Approximate values from a learned model for possibly hypothetical materials (not simulated directly):

orthorhombic Ba2Pd3Ga5 (Ibam, No. 72) | ML-DFT-r2SCAN | lowest volume plasmon energy E_p 12 eV